Estimated by a model fitted to DFT

Q: What does surrogate r2SCAN+rVV10 give for cubic YPt3(110) deposited on orthorhombic Sb2Se3(100) (remark: this method failed a lab check: work of separation)?
A: The work of separation W_sep is 1.8 J m⁻².

Task: estimate the surrogate r2SCAN+rVV10 result for orthorhombic Y3Ge5(010) deposited on hexagonal Zr3Al3C5(0001).
Answer: work of separation W_sep 2 J m⁻²

Q: What does surrogate r2SCAN+rVV10 give for orthorhombic RbO(001) deposited on monoclinic ZrO2(111)?
A: The work of separation W_sep is 0.3 J m⁻².

Task: estimate the surrogate r2SCAN+rVV10 result for orthorhombic TiSi(001) deposited on t-ZrO2(101) (remark: this method failed a lab check: work of separation).
Answer: work of separation W_sep 1.9 J m⁻²

Q: What does surrogate r2SCAN+rVV10 give for I4/mcm Mo2B(101) on P6/mmm SrPd5(10-10)?
A: The work of separation W_sep is 4.2 J m⁻².

Q: What does surrogate r2SCAN+rVV10 give for C2/m CuAl(001) on Fm-3m InTe(100)?
A: The work of separation W_sep is 1.3 J m⁻².

Q: What does surrogate r2SCAN+rVV10 give for Bi(0001) on a SnO2(101) substrate (remark: this method failed a lab check: a work of adhesion's change between two substrates)?
A: The work of separation W_sep is 0.7 J m⁻².

Task: estimate the surrogate r2SCAN+rVV10 result for Fm-3m YSe(100) on Fm-3m NaCl(100) (remark: this method failed a lab check: work of separation).
Answer: work of separation W_sep 0.6 J m⁻²